Machine-learning estimates, not calculations

The -1 state of interstitial H atoms in GaN (wurtzite) was studied in estimated r2SCAN, where its kinetic barrier to long-range diffusion equals 1.6 eV. Within ML-predicted HSE06, the Ba_Hf-K_Hf pair in monoclinic HfO2 (remark: shallow levels aren't counted) is found to have a -3/-5 level, VBM-referenced of 2.57 eV. Within ML-HSE06, a complex of a carbon atom occupying an indium site and a H_i interstitial in bixbyite In2O3 is found to have an energy gain upon C_In(+1) + H_i(+1) + 2 e⁻ → C_In–H_i(0) of 1.32 eV. Within ML-predicted HSE06, the O_C-Be_i pair in 3C-SiC (F-43m) (remark: shallow levels aren't counted) is found to have a ε(+4/+2) referenced to the valence band edge of 0.27 eV. The Cl_Si-Zn_Si pair in silicon was studied in ML-predicted HSE06 (remark: shallow levels aren't counted), where its transition level for +1/0 relative to the VBM equals 0.92 eV. Within estimated HSE06, Li on the Al sublattice next to Sn substituting for Al in wurtzite AlN is found to have a stabilization energy of the pair in Li_Al(-2) + Sn_Al(+1) → Li_Al–Sn_Al(-1) of 1.21 eV. Within surrogate HSE06, Hf at an interstitial site directly beside Mg occupying one Hf site in Hf0.5Zr0.5O2 in hafnia's polar orthorhombic form, with Hf and Zr in alternate (001) planes is found to have a binding energy associated with Mg_Hf(-2) + Hf_i(-2) → Mg_Hf–Hf_i(-4) of -0.04 eV. Within ML-r2SCAN, Co interstitial, q = +3 in hexagonal La2O3 is found to have a long-range migration barrier of 1.44 eV. Within estimated HSE06, the nearest-neighbour pair of the Li-on-Ga substitution and substitutional Cu on the Ga site in monoclinic Ga2O3 (remark: shallow levels aren't counted) is found to have an energy of the -2/-3 transition above the valence band top of 2.6 eV. A N_O substitution next to Te at an O site in bixbyite Y2O3 was studied in ML-estimated HSE06, where its binding energy (positive if they attract) (N_O(0) + Te_O(+1) → N_O–Te_O(+1)) equals 1.68 eV. O on the Zn sublattice with a single Nb atom replacing Ga as its nearest neighbour in crystalline InGaZnO4, with Ga and Zn ordered in rows was studied in ML-estimated HSE06 (remark: shallow levels aren't counted), where its transition level above valence band (+1/0) equals 2.16 eV. Within ML-HSE06, Cl occupying one N site in the first coordination shell of one Nb atom in place of a host B atom in h-BN (P63/mmc) (remark: shallow levels aren't counted) is found to have a location of ε(0/-1) above the valence band edge of 4.47 eV. Within ML-estimated HSE06, a magnesium atom occupying an aluminum lattice site paired with a vanadium interstitial defect in θ-Al2O3 is found to have a pairing energy for (Mg_Al–vanadium_i)^{2+} from Mg_Al^{0} + vanadium_i^{2+} (positive if bound) of 0.95 eV. A hydrogen interstitial next to a sodium interstitial in zinc-blende SiGe (F-43m) (an ordered alloy) was studied in ML-predicted HSE06, where its binding energy (positive if they attract) (between neutral defects) equals 1.63 eV. Within ML-predicted HSE06, F migration by the interstitial mechanism in SiO2 (P3221) (α-quartz, charge +1) is found to have a migration barrier of 1.68 eV. Within estimated HSE06, a nearest-neighbor pair of substitutional titanium on the germanium sublattice and boron at a germanium site in alpha-quartz GeO2 (P3121) (remark: shallow levels aren't counted) is found to have a 0/-1 transition level relative to the CBM (downward) of 3.68 eV. The first-neighbour pair formed by Mg at a site normally held by Si and the C_N substitutional defect in sinoite (Si2N2O) was studied in ML-HSE06, where its complex binding energy with E_F at the conduction band's bottom equals -2.05 eV. An extra Cl atom between lattice sites paired with a single Ti vacancy at nearest-neighbour distance in anatase TiO2 (I41/amd) was studied in ML-estimated HSE06, where its binding energy of the +1 complex equals 1.37 eV. Within ML-HSE06, substitutional tin on the gallium sublattice beside a Sc_Ga substitution in zinc-blende GaAs is found to have an energy gain upon Sc_Ga(0) + Sn_Ga(+1) → Sc_Ga–Sn_Ga(+1) of 0 eV. Within surrogate HSE06, a Ni interstitial beside Te replacing a C atom in diamond (C) (remark: shallow levels aren't counted) is found to have a E(+2/+1) − E_VBM of 1.35 eV. Within surrogate HSE06, a nearest-neighbor pair of a hydrogen atom at an interstitial site and beryllium in place of one tin atom in rutile SnO2 (P42/mnm) is found to have an energy released by the reaction Be_Sn(-1) + H_i(+1) → Be_Sn–H_i(0) of 1.3 eV. Ba migration by the interstitial mechanism in ZrO2 (P21/c) (monoclinic, charge +2) was studied in estimated r2SCAN, where its migration barrier equals 2.1 eV. Se on P's site next to interstitial Cu in zinc-blende InP was studied in ML-HSE06 (remark: shallow levels aren't counted), where its ε(+2/0) above the valence band maximum equals 1.35 eV. Within ML-predicted r2SCAN, Br_int, q = +1 in GaP (F-43m) (zinc-blende) is found to have an energy barrier for diffusion (excluding formation) of 1.24 eV. Within ML-predicted HSE06, Zn in place of one Si atom beside N at an O site in HfSiO4 (I41/amd) is found to have a binding energy with pair and constituents neutral of 2.56 eV. The K_i defect directly beside the Ga-on-Zn substitution in wurtzite ZnO was studied in surrogate HSE06, where its binding energy (Fermi level at mid-gap) equals -0.5 eV. Substitutional phosphorus on the tungsten sublattice paired with interstitial carbon in 2H-WSe2 (P63/mmc) was studied in estimated HSE06 (remark: shallow levels aren't counted), where its +1/0 level, VBM-referenced equals 1.3 eV. Within surrogate HSE06, a complex of a vacancy on the As sublattice and the V_Ga defect at nearest-neighbour separation in CuAu-I ordered InGaAs2 (P-4m2) (an ordered alloy) is found to have a binding energy when E_F lies at mid-gap of 1.61 eV. A nearest-neighbor pair of substitutional Nb on the Mo sublattice and Br replacing a S atom in bulk 2H-MoS2 was studied in surrogate HSE06, where its complex binding energy for total charge 0 equals 0.55 eV. An extra, interstitial C atom beside S substituting for O in rhombohedral LaAlO3 (R-3c) was studied in ML-predicted HSE06, where its energy gain upon S_O(0) + C_i(0) → S_O–C_i(0) equals 0.51 eV. Mn migration by the interstitial mechanism in Ge (Fd-3m) (diamond-cubic, charge 0) was studied in ML-HSE06, where its rate-limiting migration barrier equals 0.36 eV. Within estimated HSE06, the C_Cu-Na_i complex in cuprite Cu2O is found to have a neutral complex dissociation energy of 1.78 eV.